Estimates for ideal, clean interfaces

* P-3m1 HfTe2(0001) on C2/m Nb2Se(001): ML-r2SCAN+rVV10 work of separation 0.56 J/m²
* HfSi2(001) [Cmcm]/Ni2Si(101) [Pnma]: ML-r2SCAN+rVV10 work of separation 3.5 J/m²
* Ni3Se2(01-12) [R32]/YB12(110) [Fm-3m]: ML-r2SCAN+rVV10 work of separation 1.79 J/m²
* Aem2 Bi2TeO5(100) on P-4m2 Si3Ge(110) [diamond structure (100)]: ML-r2SCAN+rVV10 work of separation 1.16 J/m²
* ZrTe3(001) [P21/m]/RbTmS2(10-14) [R-3m]: ML-r2SCAN+rVV10 (remark: this method failed a lab check: work of separation) work of separation 0.37 J/m²
* Fm-3m HfC(100) on Pm-3m LaPd3(110): ML-r2SCAN+rVV10 work of separation 2.47 J/m²
* Nb(110) on VB(101): ML-r2SCAN+rVV10 (remark: this method has passed no lab check, and failed one on pairs that react) work of separation 4.67 J/m²
* LaSe(100) [Fm-3m]/YSe(100) [Fm-3m]: ML-r2SCAN+rVV10 work of separation 0.6 J/m²
* Er2O2Se(0001) [P-3m1]/ZnWO4(110) [P2/c]: ML-r2SCAN+rVV10 work of separation 1.46 J/m²
* Ibam Na3AgO2(110) on Fd-3m ZnGa2O4(100): ML-r2SCAN+rVV10 work of separation 2.24 J/m²
* NiAl(110) on BaO-ended BaSnO3(001): ML-r2SCAN+rVV10 (remark: this method failed a lab check: a work of adhesion's change between two substrates) work of separation 0.93 J/m²
* Si2CN4(100) [Aea2]/CdSnAs2(110) [I-42d]: ML-r2SCAN+rVV10 work of separation 0.8 J/m²